Machine-learning estimates, not calculations

When Pnnm FeAs2 (001) covered by P6/mmm MgB2 (0001) is calculated with ML-r2SCAN+rVV10 (remark: this method failed a lab check: work of separation), the ideal work of separation (W_sep) is 3.27 J/m².
We ran ML-r2SCAN+rVV10 on P4/nmm LaOCl (001) covered by P4/nmm ZrSiSe (001) (remark: this method failed a lab check: work of separation) and found that its ideal work of separation (W_sep) is 0.25 J/m².
When Pm-3m NdCd(100) on P63/mmc Ti2AlC(0001) is calculated with ML-r2SCAN+rVV10, the ideal work of separation (W_sep) is 2.96 J/m².
When Fd-3m YIr2(110) on P21/c TaON(100) is calculated with ML-r2SCAN+rVV10 (remark: this method failed a lab check: work of separation), the ideal work of separation (W_sep) is 2.6 J/m².
We ran ML-r2SCAN+rVV10 on R-3m KHoS2 (10-11) covered by Fm-3m Au (110) (remark: this method failed a lab check: work of separation) and found that its ideal work of separation (W_sep) is 0.87 J/m².
When Pm-3m NdCd (100) covered by Fm-3m Au (100) is calculated with ML-r2SCAN+rVV10, the ideal work of separation (W_sep) is 3.18 J/m².
When Pnma IrGe(011) on R3m InSe(0001) is calculated with ML-r2SCAN+rVV10 (remark: this method failed a lab check: work of separation), the ideal work of separation (W_sep) is 0.48 J/m².
When F-43m AlAs (110) covered by P63/mmc Cd (10-11) is calculated with ML-r2SCAN+rVV10 (remark: this method failed a lab check: work of separation), the ideal work of separation (W_sep) is 0.79 J/m².
When Pm-3m TmIn3 (111) covered by P6/mmm LaGa2 (10-11) is calculated with ML-r2SCAN+rVV10, the ideal work of separation (W_sep) is 1.71 J/m².
When CuZn(110) on CeO2(110) (fluorite structure) is calculated with ML-r2SCAN+rVV10 (remark: this method failed a lab check: a work of adhesion's change between two substrates), the separation work is 1.43 J/m².
When I4/mmm In(110) on Pm-3m Ni3Ge(110) is calculated with ML-r2SCAN+rVV10, the ideal work of separation (W_sep) is 3.29 J/m².
We ran ML-r2SCAN+rVV10 on Im-3m K (110) covered by Cmcm ScGe2 (010) and found that its ideal work of separation (W_sep) is 1.12 J/m².
When Fm-3m Rh (111) covered by Pm-3m ErMg (100) is calculated with ML-r2SCAN+rVV10, the ideal work of separation (W_sep) is 4.4 J/m².
We ran ML-r2SCAN+rVV10 on P63/mmc WS2 (0001) covered by P21/c LaTaO4 (100) and found that its ideal work of separation (W_sep) is 0.46 J/m².
When Fm-3m Tl2PtCl6 (110) covered by P-3m1 La2O2S (0001) is calculated with ML-r2SCAN+rVV10, the ideal work of separation (W_sep) is 0.29 J/m².
When C2/c BiVO4 (11-1) covered by I4/mcm Cr5B3 (112) is calculated with ML-r2SCAN+rVV10 (remark: this method failed a lab check: work of separation), the ideal work of separation (W_sep) is 2.19 J/m².
We ran ML-r2SCAN+rVV10 on I4/mmm Rb2HgO2(001) on R-3m Ba3P2O8(0001) and found that its ideal work of separation (W_sep) is 0.44 J/m².
We ran ML-r2SCAN+rVV10 on Fm-3m PaN(111) on 6H SiC(0001)B (remark: this method failed a lab check: work of separation) and found that its ideal work of separation (W_sep) is 4.69 J/m².
When Pnma LaAsTe (001) covered by Fm-3m Ac (110) is calculated with ML-r2SCAN+rVV10 (remark: this method failed a lab check: work of separation), the ideal work of separation (W_sep) is 1.48 J/m².
When a Cd (0001)/NaTaO3 (001) stack is calculated with ML-r2SCAN+rVV10 (remark: this method failed a lab check: a work of adhesion's change between two substrates), the separation work is 0.45 J/m².
We ran ML-r2SCAN+rVV10 on I4/mmm Dy2O2Te (101) covered by P63/mmc TaS2 (0001) (remark: this method failed a lab check: work of separation) and found that its ideal work of separation (W_sep) is 0.75 J/m².
When Pnma Sr2Sn (001) covered by Pnma Ni2Si (101) is calculated with ML-r2SCAN+rVV10 (remark: this method failed a lab check: work of separation), the ideal work of separation (W_sep) is 1.95 J/m².
We ran ML-r2SCAN+rVV10 on R-3c CaCO3 (0001) covered by Fm-3m Au (110) (remark: this method failed a lab check: work of separation) and found that its ideal work of separation (W_sep) is 0.57 J/m².
When Fm-3m Ni(110) on Pnma GeS(001) is calculated with ML-r2SCAN+rVV10 (remark: this method failed a lab check: work of separation), the ideal work of separation (W_sep) is 2.63 J/m².